Rough figures, taken from calculations and perturbed at random

| Crystal | Space group | System | Method | Remark | Result |
|---|---|---|---|---|---|
| θ-Al2O3 | - | interstitial H next to one Mg atom in place of a host Al atom | approximate HSE06 | - | binding energy (positive if they attract) (Fermi level at the conduction band's bottom) -0.37 eV |
| wurtzite AlN | - | complex of a Ti_Al substitution and a H atom at an interstitial site | approximate HSE06 | - | binding energy for E_F pinned at mid-gap 0.66 eV |
| fluorite-type NiSi2 | - | Ag_Ni–V_Ni complex | approximate r2SCAN | In r2SCAN the search met a form with two or more host atoms on other elements' sites, 3.2 eV under the path's top | diffusion barrier (in all three dimensions) 3.66 eV |
| rutile GeO2 | - | interstitial Mn atom with charge +1, unpaired electrons: 4 | approximate r2SCAN | At the lowest form or the saddle a carrier is only weakly bound, and spreads over much of the supercell | migration energy (along [0 0 1]) 1.07 eV |
| α-quartz SiO2 | - | N_O substitutional defect in the first coordination shell of the C_Si substitutional defect | approximate HSE06 | - | thermodynamic charge transition level (0/-1) from the valence band 4.17 eV |
| ZnSe | F-43m | H migration by the interstitial mechanism, zinc-blende, charge -1 | approximate r2SCAN | - | rate-limiting migration barrier (in all three dimensions) 1.16 eV |
| silicon | - | complex of Sb at a Si site and a Cl atom at an interstitial site | approximate HSE06 | Sb_Si–Cl_i(+2) is lower with its parts further apart | energy of the +2/0 transition above the valence band top 0.9 eV |
| zinc-blende SiGe | F-43m | vacancy on the germanium site next to a hydrogen atom at an interstitial site, an ordered alloy | approximate HSE06 | v_Ge–H_i(-2) can rearrange into a lower defect; v_Ge(-1) can rearrange into a lower defect | energy lowering upon pairing, v_Ge(-1) + H_i(-1) → v_Ge–H_i(-2) 2.2 eV |
| InGaZnO4 | P2/m | Li on Zn's site next to a vacancy of O, an ordered alloy | approximate HSE06 | - | +1/-1 thermodynamic level (from VBM) 3.05 eV |
| β-Si3N4 | - | complex of interstitial H and the Si monovacancy at nearest-neighbour separation | approximate HSE06 | the host may rearrange around v_Si–H_i(+1); v_Si can rearrange into a lower defect | binding energy associated with v_Si(0) + H_i(+1) → v_Si–H_i(+1) 1.36 eV |
| wurtzite BeO | - | Be vacancy next to one Li atom in place of a host Be atom | approximate HSE06 | Li_Be–v_Be can rearrange into a lower defect | transition level above valence band (-2/-3) 3.09 eV |
| monoclinic ZrO2 | - | Mo_int(+2), unpaired electrons: 2 | approximate HSE06 | In HSE06 the form with 0 unpaired electrons is 0.13 eV lower, and its own barrier is 3.35 eV | rate-limiting migration barrier (along [1 0 1]) 2.17 eV |
| CoSi2 | - | diffusing C interstitials, fluorite-type | approximate r2SCAN | The final single points moved r2SCAN's barrier by -0.31 eV, so it depends on the k-points, or on which electronic state a run finds; In r2SCAN a form with the displaced host atom further from the guest, or the host further rearranged, lies up to 0.5 eV below the lowest compact form | diffusion barrier (at least along [0 1 1]) 0.88 eV |
| diamond-cubic Ge | Fd-3m | nearest-neighbor pair of an O atom at an interstitial site and a S atom occupying a Ge site | approximate HSE06 | - | binding energy of the complex formed via S_Ge(0) + O_i(0) → S_Ge–O_i(0) 0.17 eV |
| ZrN | - | W_Zr + V_Zr complex, rock-salt | approximate r2SCAN | The lowest form has the vacancy as far from the guest as the definition allows, so they may repel, and be kept together only by the definition | migration enthalpy (in all three dimensions) 3.9 eV |
| wurtzite GaN | - | single Zn atom replacing Ga and Sn substituting for Ga on neighbouring sites | approximate HSE06 | - | binding energy associated with Sn_Ga(+1) + Zn_Ga(-1) → Sn_Ga–Zn_Ga(0) 0.77 eV |
| polar orthorhombic HfO2 | - | complex of a N_O substitution and substitutional N on the O sublattice | approximate HSE06 | - | transition level above valence band (+3/+2) 2.14 eV |
| β-Ga2O3 | - | Be on Ga's site next to N on O's site | approximate HSE06 | Be_Ga–N_O(+1) is lower with its parts further apart | binding energy of the pair in charge state +1 1.53 eV |
| zinc-blende InP | F-43m | nearest-neighbour configuration of the V_P defect and one O atom in place of a host P atom | approximate HSE06 | the host may rearrange around O_P–v_P(0) | charge-neutral pair binding energy 1.3 eV |
| hexagonal La2O3 | - | Hf_La-Zr_La pair | approximate HSE06 | a level of Hf_La–Zr_La(-1) may be missing | ε(0/-1) referenced to the valence band edge 5.14 eV |
| zinc-blende GaAs | - | H at an interstitial site paired with B substituting for Ga at nearest-neighbour distance | approximate HSE06 | - | transition level for 0/-1 relative to the VBM 0.05 eV |
| bulk hexagonal BN | - | B vacancy beside Si replacing a B atom | approximate HSE06 | v_B can rearrange into a lower defect | reaction energy gain for Si_B(0) + v_B(-2) → Si_B–v_B(-2) 2.66 eV |
| TiSi2 | - | Ge_Ti-V_Ti pair, C54 | approximate r2SCAN | - | rate-limiting migration barrier (along [1 0 -1]) 3.49 eV |
| 4H-SiC | - | 1NN complex of one F atom in an interstitial position with B at a site normally held by C | approximate HSE06 | B_C–F_i(+4) may not be converged | +4/+2 thermodynamic level (from VBM) 0.29 eV |
| Hf0.5Zr0.5O2 in hafnia's polar orthorhombic form, with Hf and Zr in alternate (001) planes | - | Sr in place of one Hf atom beside Mg replacing a Hf atom | approximate HSE06 | the host may rearrange around Mg_Hf–Sr_Hf(-2) | transition level above valence band (-2/-4) 1.75 eV |
| Cu2O | Pn-3m | silver migration by the interstitial mechanism, cuprite, charge +1 | approximate r2SCAN | The lowest form's or the saddle's largest moves, in the smaller cell and then in HSE06, add up to over 0.8 Å, so HSE06's value is less sure | migration enthalpy (in all three dimensions) 0.18 eV |
| zinc-blende ZnTe | - | Al substituting Zn and migrating via a Zn vacancy [-1] | approximate r2SCAN | - | migration barrier (in all three dimensions) 1.4 eV |
| rock-salt MgO | - | empty Mg lattice site in the first coordination shell of a vacant Mg site | approximate HSE06 | the host may rearrange around v_Mg–v_Mg(+1); a lower state of v_Mg–v_Mg(+1) may be missing; v_Mg–v_Mg(0) can rearrange into a lower defect; the host may rearrange around v_Mg–v_Mg(0) | +1/0 ionization level above the VBM 0.12 eV |
| bixbyite Y2O3 | - | F_O-Ge_Y complex | approximate HSE06 | some electrons of F_O–Ge_Y(-4) may be the host's own; the host may rearrange around F_O–Ge_Y(-4); some electrons of Ge_Y(-3) may be the host's own | pair binding energy for a Fermi level at the conduction band's bottom 0.93 eV |
| Si2N2O | Cmc21 | nearest-neighbour pair of substitutional C on the N site and Al on the Si sublattice | approximate HSE06 | - | neutral complex dissociation energy 0.22 eV |
| rutile TiO2 | P42/mnm | F replacing an O atom next to Nb replacing a Ti atom | approximate HSE06 | sensitive to the host's soft mode | binding energy (positive if they attract) (F_O(0) + Nb_Ti(0) → F_O–Nb_Ti(0)) -0.17 eV |
| zinc-blende AlAs | - | 0 state of C_i, unpaired electrons: 2 | approximate r2SCAN | The search reached its limit of time before it had tried every likely hop, so a lower path is likelier than usual; If the spin changes on the way, to 0 unpaired electrons, the barrier in r2SCAN could be as low as 0.93 eV; If the spin changes on the way, to 0 unpaired electrons, the barrier in HSE06 could be as low as 0.80 eV | rate-limiting migration barrier (in all three dimensions) 1.22 eV |